Approximate values from a learned model for known or invented materials.

MgTe₂(100) covered by K₂Se(111); ML-r²SCAN+rVV10 (remark: this method failed a lab check); interface separation energy 0.2 J/m2
Sb₂As₃N₇ [P4̄2₁m]; ML-r²SCAN+rVV10; enthalpy of formation 0.3 eV atom⁻¹
amorphous Ag6Se60Te34; ML-r²SCAN+rVV10 (remark: a learned potential made the glass); Young's modulus 19 GPa
AgGaTeSe [Cc], Mg on Ga's site, in the growth that favours it most; ML-r²SCAN+rVV10 with HSE06 band edges (remark: further charges may be stable); formation energy (E_F = E_g/2) 0.6 eV
VReN4H4 [Pmma]; ML-r²SCAN+D4; rigidity modulus 52 GPa
face-centered cubic platinum, dilute As impurity; ML-r²SCAN; ΔH_sol (elemental solute reference) 0.2 eV
P42/mnm MnF2(110) on P-421m BaS3(001); ML-r²SCAN+rVV10 with HSE06 band edges; barrier height for holes going from MnF₂ to BaS₃ -0.9 eV
Na₂NiPu₃O₁₂ [P1̄]; ML-r²SCAN+U; predicted VBM–CBM gap 1.3 eV